Learned estimates of DFT results (not calculations)

At the ML-r²SCAN+rVV10 shifted to the HSE06 gap level, C₁₃H₁₄BrBO₄ (No. 5) shows an onset of direct absorption at 10 per μm of 4.81 eV.

At the ML-r²SCAN level, Cs₂H₂SeSO₈ (No. 14) shows an electronic polarisability of 17.3 Å³ per formula unit.

According to ML-r²SCAN+rVV10, melt-quenched amorphous Hf₀.₇Si₀.₁₅La₀.₁₅O₀.₆₆₂N₀.₈₄₂ (remark: a learned potential made the glass) has a mean coordination of the cations of 5.64.

At the ML-r²SCAN level, CaZr₃Sn₃RhF₂₄ (No. 2) shows an estimated least direct gap of 1.31 eV.

According to ML-r²SCAN, Hf₃TaPd₃Ni₅ (No. 156) has a rms Fermi velocity of 2.96 ×10⁵ m/s.

According to ML-r²SCAN, Ca₂Al₃InAg₄ (No. 115) has a plasmonic quality −ε1/ε2 at 633 nm of 1.18.

According to ML-r²SCAN, LaZn₆ (No. 225) has a daylight through a 10 nm film of 15.6 %.

At the ML-r²SCAN+rVV10 level, SrYAgTe₂S (No. 63) (at 300 K) shows a frequency below which heat is carried (50%) of 35.6 cm-1.

According to ML-r²SCAN, Ti6Ru2Al (Immm) has a lowest plasma frequency of 1.56 eV.

At the ML-r²SCAN level, PdBi₂ (No. 14) shows an interband ε2 (2 eV) of 29.0.

According to ML-r²SCAN+rVV10, C₁₀H₁₂Cl₂O₄ (No. 14) has an electron mass (along c) of 4.0 m_e.

At the ML-r²SCAN level, Zr₂CuAl₂ (No. 12) shows a spin polarisation of current of 10 %.